NbBeSi (101) surface (Immm, #71) by ML-RPBE => adsorption energy of H by RPBE -0.6 eV
RuAs<sub>2</sub> (100) surface (C2/m, #12) by ML-RPBE => adsorption energy of H by RPBE 0.0 eV
Y<sub>3</sub>TaN<sub>4</sub> (31-2) surface (C2/c, #15) by an ML model of the study of adsorption in HSE06+D4 (starting from r²SCAN's structures) => adsorption energy of H by HSE06+D4 -0.5 eV
Ta<sub>6</sub>Mo<sub>5</sub>Sb (121) surface (Immm, #71) by ML-RPBE => adsorption energy of N by RPBE -2.1 eV
La<sub>4</sub>Al<sub>4</sub>CoRh<sub>3</sub> (10-10) surface (P6<sub>3</sub>mc, #186) by ML-RPBE => adsorption energy of H by RPBE -0.6 eV
Ag<sub>2</sub>ZnSiO<sub>4</sub> (11-22) surface (P-3, #147) by an ML model of the study of adsorption in HSE06 (starting from r²SCAN's structures) => adsorption energy of CO by HSE06 -0.7 eV
LiRuPdSb (P4/nmm), (001) surface by ML-BEEF-vdW, on RPBE's structures => adsorption energy of S by BEEF-vdW -1.2 eV
SnTaO<sub>4</sub> (10-1) surface (P2/c, #13) by an ML model of the study of adsorption in HSE06 (starting from r²SCAN+rVV10's structures) => adsorption energy of CO by HSE06 -0.2 eV
Cr<sub>5</sub>Ni<sub>6</sub> (100) surface (Cmmm, #65) by ML-RPBE => adsorption energy of N by RPBE -1.2 eV
MnCoNiGe (210) surface (F-43m, #216) by ML-r2SCAN => adsorption energy of F by r2SCAN -1.2 eV
BiThTe (001) surface (P4/nmm, #129) by ML-RPBE => adsorption energy of H by RPBE 0.2 eV
V<sub>4</sub>AlC<sub>2</sub>As (10-10) surface (P-6m2, #187) by ML-RPBE => adsorption energy of O by RPBE -1.3 eV